Approximate values: calculated results with some random noise added.

The entry for the B-for-Si substitution at plane 5, site 1 (4-fold coordinated by Si) in a-Ti0.50Si0.50-on-Si contact sample 26 records the approximate HSE06 (VASP, unrelaxed, k points: 2) shift of the electron barrier as 1.02 eV.
The shift of the electron barrier obtained with approximate HSE06 + SOC for an amorphous Ti0.50Si0.50 contact on Si (sample 9) with Ga in place of the Si atom at site 5 in the film (adjacent to 7 Ti and 1 Si) is about 0.0 eV.
The approximate HSE06 + SOC result for the shift of the electron barrier of the Si0.5Ge0.5/amorphous Ti0.33(Si,Ge)0.67 interface (sample 4) with Ga in place of Si at site 2 of layer 3 (neighboring atoms: 1 Ge and 3 Si) is 0.41 eV.
We report the approximate HSE06 + SOC shift of the electron barrier for Ga replacing Si in atomic layer 3 of the interface between amorphous Ti0.50(Si,Ge)0.50 and Si0.5Ge0.5 (site 1, coordinated to 2 Ge and 2 Si, wide sample 1) as 0.30 eV.
The predicted shift of the electron barrier for a-Ti0.62(Si,Ge)0.38/Si0.5Ge0.5 contact sample 3 with Sn incorporated on Ge site 3 (layer 1, neighbouring atoms: 3 Ti, 1 Ge, 2 Si), using approximate HSE06 (VASP, unrelaxed), is about 0.00 eV.
For the In-for-Si substitution at plane 4, site 1 (4-fold coordinated by Si) in a-Ti0.33Si0.67-on-Si contact sample 2, the shift of the electron barrier at the approximate HSE06 + SOC level of theory is 0.45 eV.
